Estimates, from a fitted model

ML-estimated E_g [electronvolts]:
Tm0.5Y0.5F3: 10.03
ZnZrO0.5Se2.5: 1.48
Nd3Zn9As3P4O19: 3.47
Ba6Zn3Cd4Se13: 2.40
Cd2PtN2Br2: 2.00
Zn0.9Fe0.1S (P63mc): 3.12
Rb2Pb3C3O9F2: 4.28
CsBi5O8: 2.71
Cs7NbN4: 1.48
Ca2PO3N: 5.39
CaMg0.69Zn1.31N2: 2.33
Li5C5BrO: 3.55
MgNd0.4Yb1.6O6: 3.09
Sr2TbVS5.8Se0.2: 1.12
Co0.9Mn0.1Nb2S5.85N0.1: 0.84
MoS1.9Ga0.1 (P63/mmc): 0.94
CaGdCuO2.4S0.6 (Cmcm): 3.24
CuIn0.98Al0.02Se2: 1.03
CsNa8(Al7O12)3: 5.93
Co2.9In0.1O4: 1.46
Si0.4Sn0.6O2: 4.70
TiNF (R-3m): 2.01
TbCr0.69Te3La0.31: 0.16
CaLa2Se2F4: 3.03